Neural-network predictions.

With ML-DFT (r2SCAN), we obtain for SrSb3O7 [Pnma] an average linear thermal expansion coefficient at 300 K of 9 ppm/°C.
With ML-DFT (r2SCAN), we obtain for Fe2SiCo2 [Cmmm, no. 65] an average linear thermal expansion coefficient at 300 K of 10 ppm/°C.
With ML-DFT (r2SCAN), we obtain for Sc2Ta24Ti3Co2Sn [P4/mbm, no. 127] an average linear thermal expansion coefficient at 300 K of 7 ppm/°C.
Calculations on ScB4 [P-6m2] with ML-DFT (r2SCAN) yield an average linear thermal expansion coefficient at 300 K of 6 ppm/°C.
With ML-r2SCAN, quasi-harmonic to first order, we obtain for Lu4GePtC7 [P2_1, no. 4] a r2SCAN-calculated average linear thermal expansivity at T = 300 K of 7 ppm/°C.
With ML-DFT (r2SCAN), we obtain for intermetallic Ba2MgIn3 [Fmmm, no. 69] an average linear thermal expansion coefficient at 300 K of 18 ppm/°C.
With ML-r2SCAN+rVV10, quasi-harmonic to first order, we obtain for SrAs2O3(OH)2 [P2_1, no. 4] a r2SCAN-calculated average linear thermal expansivity at T = 300 K of 16 ppm/°C.
With ML-r2SCAN, quasi-harmonic to first order, we obtain for Sr3GdV9AgO23 [P2, no. 3] a r2SCAN-calculated average linear thermal expansivity at T = 300 K of 8 ppm/°C.
With ML-r2SCAN, quasi-harmonic to first order, we obtain for Na7K8Sn9 [P-3m1] a r2SCAN-calculated average linear thermal expansivity at T = 300 K of 30 ppm/°C.
Calculations on Ta9Si3AsC2 [R-3c, no. 167] with ML-DFT (r2SCAN) yield an average linear thermal expansion coefficient at 300 K of 6 ppm/°C.
With ML-r2SCAN, quasi-harmonic to first order, we obtain for Mn3Fe17Re6Ir10 [Pm] a r2SCAN-calculated average linear thermal expansivity at T = 300 K of 8 ppm/°C.
Calculations on ZnCd3Fe12Mo4N4 [P-3m1, no. 164] with ML-r2SCAN, quasi-harmonic to first order yield a r2SCAN-calculated average linear thermal expansivity at T = 300 K of 10 ppm/°C.
With ML-r2SCAN, quasi-harmonic to first order, we obtain for Ti2MnC3 [Immm] a r2SCAN-calculated average linear thermal expansivity at T = 300 K of 6 ppm/°C.
Calculations on HgPt2O3 [I-4m2] with ML-r2SCAN, quasi-harmonic to first order yield a r2SCAN-calculated average linear thermal expansivity at T = 300 K of 4 ppm/°C.
With ML-r2SCAN, quasi-harmonic to first order, we obtain for the lanthanum tantalum niobium oxide La2TaNbO8 [C2, no. 5] a r2SCAN-calculated average linear thermal expansivity at T = 300 K of 12 ppm/°C.
Calculations on intermetallic Pt3Al2Nb4 [Cmcm, no. 63] with ML-DFT (r2SCAN) yield an average linear thermal expansion coefficient at 300 K of 8 ppm/°C.
Calculations on the lanthanum scandium oxide LaScO3 [Pnma, no. 62] with ML-r2SCAN, quasi-harmonic to first order yield a r2SCAN-calculated average linear thermal expansivity at T = 300 K of 8 ppm/°C.
Calculations on Li4Zn14In2Ru3 [Amm2] with ML-r2SCAN, quasi-harmonic to first order yield a r2SCAN-calculated average linear thermal expansivity at T = 300 K of 18 ppm/°C.
With ML-DFT (r2SCAN), we obtain for Fe2ZnSi2 [P-3m1] an average linear thermal expansion coefficient at 300 K of 12 ppm/°C.
With ML-DFT (r2SCAN), we obtain for intermetallic SrNi5 [P6/mmm, no. 191] an average linear thermal expansion coefficient at 300 K of 13 ppm/°C.
With ML-r2SCAN, quasi-harmonic to first order, we obtain for the barium manganese ruthenium oxide BaMn2Ru4O11 [R-3m, no. 166] a r2SCAN-calculated average linear thermal expansivity at T = 300 K of 8 ppm/°C.
With ML-r2SCAN, quasi-harmonic to first order, we obtain for Sc7B6Ga6N [R-3m] a r2SCAN-calculated average linear thermal expansivity at T = 300 K of 11 ppm/°C.
Calculations on intermetallic La4Ca3 [I-43d, no. 220] with ML-r2SCAN, quasi-harmonic to first order yield a r2SCAN-calculated average linear thermal expansivity at T = 300 K of 15 ppm/°C.
Calculations on intermetallic CaHf [Cmcm, no. 63] with ML-DFT (r2SCAN) yield an average linear thermal expansion coefficient at 300 K of 12 ppm/°C.